Output of a DFT surrogate for known or invented materials (not calculations):

With ML-r2SCAN, we obtain for Ba3RaLa4Sb4O4(001) surface (space group P4/nmm, No. 129) (from the bulk band edges) a CBM depth below vacuum of 1.94 eV.